At the ML-r2SCAN with HSE06 band edges level, Ta2Si on O-terminated diamond(110) (remark: this method failed a lab check) shows a ΦBn of 3.2 eV.
At the ML-r2SCAN with HSE06 band edges level, the BP (001)–Os interface (remark: this method failed a lab check) shows a ΦBn of 1.2 eV.
According to ML-r2SCAN with HSE06 band edges, the InAlAs2 (110)–WB2 interface (remark: this method failed a lab check) has a ΦBn of 0.3 eV.
According to ML-r2SCAN with HSE06 band edges, the Ge (110)–SnP3 interface (remark: this method failed a lab check) has a ΦBn of 0.4 eV.